Estimated by a model fitted to DFT

Crystal & Functional & Remark & Work of separation W$_{sep}$ [J/m^2] \\
\hline
PrPt$_2$(100) on VFeSb(100) & ML-r2SCAN+rVV10 & this method failed a lab check: work of separation & 3.25 \\
Ru$_2$B$_3$(10$\bar{1}$1) on Al(100) & ML-r2SCAN+rVV10 & - & 3.39 \\
Cr$_3$Si(110) on YF$_3$(010) & ML-r2SCAN+rVV10 & this method failed a lab check: work of separation & 1.17 \\
MoB$_2$(10$\bar{1}$1) on Cu$_2$GeTe$_3$(010) & ML-r2SCAN+rVV10 & - & 2.11 \\
Si$_2$N$_2$O(110) on InBO$_3$(10$\bar{1}$1) & ML-r2SCAN+rVV10 & - & 1.7 \\
I4/mmm TiAl3(001) on P21/m ZrTe3(001) & ML-r2SCAN+rVV10 & - & 1.82 \\
Fm-3m Li2Se(111) on R-3m RbDyS2(0001) & ML-r2SCAN+rVV10 & - & 0.27 \\
Y$_2$C(0001) on Ba$_2$ZnAs$_2$(010) & ML-r2SCAN+rVV10 & this method failed a lab check: work of separation & 0.91 \\
Os(0001) on PdSi(111) (MnP structure) & ML-r2SCAN+rVV10 & this method has passed no lab check, and failed one on pairs that react & 3.95 \\
VNi$_3$(101) on Pt$_2$Ge$_3$(100) & ML-r2SCAN+rVV10 & - & 4.26 \\
Au(111) on In$_2$O$_3$(100) & ML-r2SCAN+rVV10 & this method failed a lab check: work of separation & 1.14 \\
PdTe(0001) on PtS$_2$(0001) & ML-r2SCAN+rVV10 & this method failed a lab check: work of separation & 0.91 \\
Sr(111) on IrSi(011) (MnP structure) & ML-r2SCAN+rVV10 & this method has passed no lab check, and failed one on pairs that react & 2.42 \\
CuS(0001) on NbSb$_2$(20$\bar{1}$) & ML-r2SCAN+rVV10 & - & 1.24 \\
Ag(111) on PrOBr(001) & ML-r2SCAN+rVV10 & this method failed a lab check: work of separation & 0.38 \\
NbB(111) with a Li(110) overlayer & ML-r2SCAN+rVV10 & this method has passed no lab check, and failed one on pairs that react & 2.16 \\
Cu3Au(111) on Si-ended Ti3SiC2(0001) (312 MAX structure) & ML-r2SCAN+rVV10 & this method has passed no lab check, and failed one on pairs that react & 2.96 \\
NdCd(100) on PtSe$_2$(0001) & ML-r2SCAN+rVV10 & - & 2.42 \\
I4/mcm Co2B(110) on P-3m1 TiSe2(0001) & ML-r2SCAN+rVV10 & - & 1.77 \\
V$_2$AlC(0001) on TiRe(111) & ML-r2SCAN+rVV10 & - & 5.33 \\
δ-NbN(100) on CuCl(110) & ML-r2SCAN+rVV10 & this method failed a lab check: work of separation & 1.01 \\
Co$_2$B(110) on NbAs$_2$(10$\bar{1}$) & ML-r2SCAN+rVV10 & - & 3.44 \\
α-cristobalite-type SiO$_2$(111) with a NiAl(110) overlayer & ML-r2SCAN+rVV10 & this method failed a lab check: a work of adhesion's change between two substrates & 0.8 \\
LaRh(010) on NaInS$_2$(10$\bar{1}$4) & ML-r2SCAN+rVV10 & this method failed a lab check: work of separation & 1.34 \\